Calculated results with some random noise added

We ran approximate HSE06 on the first-neighbour pair formed by one In atom in place of a host Sn atom and Zn substituting for Sn in rutile SnO2 (remark: the host may rearrange around In_Sn–Zn_Sn(0)) and found that its fixed-charge binding energy for In_Sn(0) + Zn_Sn(0) → In_Sn–Zn_Sn(0) is 1.12 eV.
We ran approximate HSE06 on the nearest-neighbour pair of one Ga atom in place of a host Hf atom and one Sc atom in place of a host Hf atom in Hf0.5Zr0.5O2 in hafnia's polar orthorhombic form, with Hf and Zr in alternate (001) planes (remark: the host may rearrange around Ga_Hf–Sc_Hf(0)) and found that its energy gain upon Ga_Hf(0) + Sc_Hf(0) → Ga_Hf–Sc_Hf(0) is 0.84 eV.
When Li on the Zn sublattice in the first coordination shell of substitutional Zn on the Ga site in crystalline InGaZnO4, with Ga and Zn ordered in rows is calculated with approximate HSE06, the binding energy of the pair in charge state -2 is -0.13 eV.
We ran approximate HSE06 on the nearest-neighbour pair of a vacancy on the Si sublattice and P at a site normally held by Si in beta-Si3N4 (remark: P_Si–v_Si(-5) may not be converged; P_Si–v_Si can rearrange into a lower defect; some electrons of P_Si(-3) may be the host's own; v_Si(-4) may not be converged; v_Si can rearrange into a lower defect) and found that its binding energy (positive if they attract) (Fermi level at the conduction band's bottom) is -1.81 eV.
When the first-neighbour pair formed by an empty O lattice site and a vacant O site in theta-Al2O3 is calculated with approximate HSE06, the energy lowering upon pairing, v_O(-1) + v_O(0) → v_O–v_O(-1) is -0.09 eV.
We ran approximate HSE06 on a Mg_Si substitution next to a K interstitial in α-quartz SiO2 (remark: the host may rearrange around Mg_Si–K_i(+1); Mg_Si–K_i(+1) may not be converged; the host may rearrange around Mg_Si(+1); a lower state of Mg_Si(+1) may be missing) and found that its binding energy (positive if they attract) (Fermi level at the valence band's top) is 0.66 eV.
When the H_i defect with one F atom in place of a host O atom as its nearest neighbour in m-ZrO2 is calculated with approximate HSE06, the binding energy (positive if they attract) (between neutral defects) is 3.01 eV.
We ran approximate HSE06 on Se on the S site next to substitutional W on the Mo sublattice in bulk 2H-MoS2 and found that its binding energy at E_F = the conduction band's bottom is 0.13 eV.